YSi3N5 in P2_12_12_1, Pr(Y) center, in the growth that favours it most
functional: ML-r²SCAN with HSE06 band edges
remark: further charges may be stable
ΔHf (EF = E_VBM + Eg/2): 0.05 eV

Ba3Ti2O7 in Fmm2, C on O's site, in the growth that favours it most
functional: ML-r²SCAN with HSE06 band edges
remark: further charges may be stable
ΔHf (EF = E_VBM + Eg/2): 2.56 eV

In4As3P in Pmm2, B(i) center
functional: an ML model of the study of a defect (r²SCAN+rVV10, against HSE06's band edges)
remark: further charges may be stable
defect formation energy E_f (EF at midgap, most favorable chemical potentials): 3.71 eV

Al2ZnTe4 in Fd-3m, I(Te) center, in the growth that favours it most
functional: ML-r²SCAN with HSE06 band edges
remark: further charges may be stable
ΔHf (EF = E_VBM + Eg/2): 0.47 eV

Ca3GaN3 in P63/m, Ga on Ca's site, in the growth that favours it most
functional: ML-r²SCAN with HSE06 band edges
remark: further charges may be stable
ΔHf (EF = E_VBM + Eg/2): 1.15 eV

Ba3Zr2Ni3Se6S6 in Cm, Ba on Ni's site, in the growth that favours it most
functional: ML-r²SCAN+rVV10 with HSE06 band edges
remark: further charges may be stable
ΔHf (EF = E_VBM + Eg/2): 3.13 eV

AgTcNb3Nd3O16 in P1, O(i) center, in the growth that favours it most
functional: ML-r²SCAN with HSE06 band edges
remark: further charges may be stable
ΔHf (EF = E_VBM + Eg/2): 1.80 eV

ScSbO4 in I41/amd, interstitial O, in the growth that favours it most
functional: ML-r²SCAN with HSE06 band edges
remark: further charges may be stable
ΔHf (EF = E_VBM + Eg/2): 2.87 eV

Zn2Cd3Se5 in I-4m2, Ag on Cd's site, in the growth that favours it most
functional: ML-r²SCAN+rVV10 with HSE06 band edges
remark: further charges may be stable
ΔHf (EF = E_VBM + Eg/2): 0.45 eV

WBa4N4Cl2 in P2_1/m, H(i) center
functional: an ML model of the study of a defect (r²SCAN+rVV10, against HSE06's band edges)
remark: further charges may be stable
defect formation energy E_f (EF at midgap, most favorable chemical potentials): 0.60 eV

SrCa2Cd3P8 in Fd-3m, interstitial Cd
functional: an ML model of the study of a defect (r²SCAN+rVV10, against HSE06's band edges)
remark: further charges may be stable
defect formation energy E_f (EF at midgap, most favorable chemical potentials): 1.64 eV

Zn2SiO4 in R-3, P on Si's site
functional: an ML model of the study of a defect (r²SCAN, against HSE06's band edges)
remark: further charges may be stable
defect formation energy E_f (EF at midgap, most favorable chemical potentials): -0.92 eV

AlLa3O6 in Ia-3, Hf(La) center, in the growth that favours it most
functional: ML-r²SCAN with HSE06 band edges
remark: further charges may be stable
ΔHf (EF = E_VBM + Eg/2): -1.19 eV

Ga3AgAs2Se2 in P-4m2, Zn(Ga) center, in the growth that favours it most
functional: ML-r²SCAN with HSE06 band edges
remark: further charges may be stable
ΔHf (EF = E_VBM + Eg/2): 0.38 eV

TiCdO3 in R3c, H(i) center
functional: an ML model of the study of a defect (r²SCAN, against HSE06's band edges)
remark: further charges may be stable
defect formation energy E_f (EF at midgap, most favorable chemical potentials): 0.32 eV

MgS in P6_3mc, S(i) center, in the growth that favours it most
functional: ML-r²SCAN with HSE06 band edges
remark: further charges may be stable
ΔHf (EF = E_VBM + Eg/2): 1.43 eV

Ga3InAs4 in P-43m, Sr(In) center, in the growth that favours it most
functional: ML-r²SCAN+rVV10 with HSE06 band edges
remark: further charges may be stable
ΔHf (EF = E_VBM + Eg/2): 2.76 eV

GaS in R-3m, Cl(S) center, in the growth that favours it most
functional: ML-r²SCAN+rVV10 with HSE06 band edges
remark: further charges may be stable
ΔHf (EF = E_VBM + Eg/2): 1.15 eV

ZnCd5O6 in C2/m, H(i) center
functional: an ML model of the study of a defect (r²SCAN, against HSE06's band edges)
remark: further charges may be stable
defect formation energy E_f (EF at midgap, most favorable chemical potentials): -0.45 eV

CdMgTeSe in R3m, Li(Cd) center, in the growth that favours it most
functional: ML-r²SCAN+rVV10 with HSE06 band edges
remark: further charges may be stable
ΔHf (EF = E_VBM + Eg/2): 0.01 eV

CdMoTeO6 in P-421m, F on O's site, in the growth that favours it most
functional: ML-r²SCAN+rVV10 with HSE06 band edges
remark: further charges may be stable
ΔHf (EF = E_VBM + Eg/2): 0.03 eV

LaAgCaSe3 in C2/c, H(i) center, in the growth that favours it most
functional: ML-r²SCAN+rVV10 with HSE06 band edges
remark: further charges may be stable
ΔHf (EF = E_VBM + Eg/2): 1.78 eV

Sc2Ni2SnTe in P-4m2, F on Te's site, in the growth that favours it most
functional: ML-r²SCAN with HSE06 band edges
remark: further charges may be stable
ΔHf (EF = E_VBM + Eg/2): 3.63 eV

CdAlSbS in R3m, Cu on Al's site
functional: an ML model of the study of a defect (r²SCAN+rVV10, against HSE06's band edges)
remark: further charges may be stable
defect formation energy E_f (EF at midgap, most favorable chemical potentials): 2.04 eV

AlGaN2 in I-42d, Na(i) center
functional: an ML model of the study of a defect (r²SCAN, against HSE06's band edges)
remark: further charges may be stable
defect formation energy E_f (EF at midgap, most favorable chemical potentials): 4.60 eV

InSe in P6_3/mmc, H(i) center
functional: an ML model of the study of a defect (r²SCAN+rVV10, against HSE06's band edges)
remark: further charges may be stable
defect formation energy E_f (EF at midgap, most favorable chemical potentials): 1.68 eV

Ga5As3S3 in Pmm2, Co(Ga) center, in the growth that favours it most
functional: ML-r²SCAN with HSE06 band edges
remark: further charges may be stable
ΔHf (EF = E_VBM + Eg/2): 0.76 eV

Bi2Se2S in Pnma, P(S) center
functional: an ML model of the study of a defect (r²SCAN+rVV10, against HSE06's band edges)
remark: further charges may be stable
defect formation energy E_f (EF at midgap, most favorable chemical potentials): 0.88 eV

monoclinic WY2O6, Hf(Y) center
functional: an ML model of the study of a defect (r²SCAN, against HSE06's band edges)
remark: further charges may be stable
defect formation energy E_f (EF at midgap, most favorable chemical potentials): -1.11 eV

CaAl2Si2O8 in P-1, P on Si's site, in the growth that favours it most
functional: ML-r²SCAN with HSE06 band edges
remark: further charges may be stable
ΔHf (EF = E_VBM + Eg/2): -0.02 eV

SnCdLi2S4 in C222_1, Cr(Li) center
functional: an ML model of the study of a defect (r²SCAN, against HSE06's band edges)
remark: further charges may be stable
defect formation energy E_f (EF at midgap, most favorable chemical potentials): 1.32 eV

GeSi7C8 in P3m1, N(C) center, in the growth that favours it most
functional: ML-r²SCAN with HSE06 band edges
remark: further charges may be stable
ΔHf (EF = E_VBM + Eg/2): 0.36 eV